Estimated by a model fitted to DFT

P6/mmm TaB2(10-12) on Pm-3m TiRe(110) by estimated r2SCAN+rVV10 => work of separation 4.93 J/m²